Surrogate-model predictions

monoclinic HfO2, complex of Si at a Hf site and interstitial Co | ML-HSE06 | complex binding energy for total charge +3 1.35 eV